Crystal & Space group & Case & Method & Remark & Result \\
\hline
tetragonal HfGeS$_{4}$ & P$\bar{4}$2m, no. 111 & - & ML-r2SCAN+rVV10 & - & ω$_{max}$ 442 cm⁻¹ \\
trigonal Ba$_{3}$Ti$_{3}$PdPtN$_{2}$ & P312, no. 149 & - & ML-r2SCAN meta-GGA & - & largest gap in the vibrational density of states (VDOS) 131 cm⁻¹ \\
CsNdZnTe3 & Cmcm & at 300 K & ML-r2SCAN+rVV10 & - & upper cut-off frequency enclosing 90% of the integrated spectral thermal conductivity κ(ω) 85 cm⁻¹ \\
rhombohedral Sc$_{4}$AuSn$_{10}$ & R$\bar{3}$m, no. 166 & - & ML-r2SCAN meta-GGA & - & predicted E$_{gap}$ with SO coupling 0.00 eV \\
C11H14Li2I3NSn2 & P-1 & - & ML-r2SCAN+SOC & - & r2SCAN band gap with spin-orbit coupling 2.63 eV \\
HoBO3 & P-1 & - & ML-r2SCAN0 & 4f moments left out & magnetic moment 0.000 Bohr magnetons per atom \\
Ru2Be3Si & P4332 & - & ML-r2SCAN meta-GGA & - & magnetic moment 0.000 Bohr magnetons per atom \\
orthorhombic Tl$_{2}$O$_{5}$ & P2$_{1}$2$_{1}$2$_{1}$, no. 19 & - & ML-r2SCAN+rVV10 & - & elastic stiffness C66 20.4 GPa \\
tetragonal La$_{2}$BiSe & I4$_{1}$/amd, no. 141 & - & ML-r2SCAN+rVV10 & - & elastic stiffness C12 19 GPa \\
monoclinic Sr$_{2}$MgSn$_{3}$ & Cm, no. 8 & - & ML-r2SCAN meta-GGA & - & hyperbolic spectral bandwidth Δ(ħω) 0.000 eV \\
cubic LiLa$_{4}$Tl$_{3}$ & Im$\bar{3}$m, no. 229 & - & ML-r2SCAN meta-GGA & - & B/G 2.23 \\
monoclinic Li$_{4}$NiMn$_{3}$(PO$_{4}$)$_{4}$ & P2$_{1}$/c, no. 14 & - & ML-HSE06, on the structure from r2SCAN+U, of the electrons alone, at long wavelengths & - & optical index n 1.68 \\
tetragonal Sr$_{15}$Cu$_{6}$MoIr$_{2}$Pd$_{3}$ & P4/m, no. 83 & - & ML-r2SCAN meta-GGA & - & smallest principal plasma frequency 1.56 eV \\
monoclinic Zn$_{2}$IrS & P2$_{1}$/m, no. 11 & - & ML-r2SCAN+rVV10 & - & imaginary part of the interband dielectric function at 3 eV 9.9 \\
monoclinic ordered ZnS$_{0.75}$Se$_{0.25}$ & C2/c, no. 15 & - & ML-r2SCAN+rVV10 & - & lattice vibrational free energy at 298 K -12 meV atom⁻¹ \\
Nb2PtSe4S2 & C2/m & - & ML-r2SCAN+rVV10 & - & Debye-averaged speed of sound 2.13 km/s \\
orthorhombic Nb$_{2}$Fe$_{5}$Ir & Pbam, no. 55 & - & ML-r2SCAN meta-GGA & - & spin-orbit-corrected cohesive energy E$_{coh}$ 5.37 eV per atom \\
NaDySiO4 & No. 62 & - & ML-r2SCAN meta-GGA & 4f levels left out & predicted minimum direct band gap 5.13 eV \\
YLa(PO4)2 & I-4m2 & - & ML-r2SCAN meta-GGA & - & maximum k_t² 0.11 % \\
monoclinic Th(AsO$_{4}$)Cl & C2/m, no. 12 & (100)-oriented surface & ML-r2SCAN meta-GGA & - & predicted electronic band gap of the surface 4.14 eV \\
orthorhombic MgNi$_{2}$In$_{5}$ & Pbam, no. 55 & - & ML-r2SCAN meta-GGA & - & B/G 2.24 \\
hexagonal Ni$_{2}$AsSe & P$\bar{6}$m2, no. 187 & - & ML-r2SCAN meta-GGA & - & B/G 3.05 \\
Cr(110) on HfGeO$_{4}$(001) & - & - & ML-r2SCAN+rVV10 & this method failed a lab check & contact angle 105 ° \\
tetragonal Y$_{3}$Mg$_{4}$Sn$_{4}$ & I$\bar{4}$2m, no. 121 & - & ML-r2SCAN meta-GGA & - & imaginary part of the interband dielectric function at 2 eV 21.7 \\